(La2O3)0.449(SiO2)0.478(TiO2)0.072 glass | ML-r2SCAN (remark: a learned potential made the glass) | estimated bandgap with tail states: 4.04 eV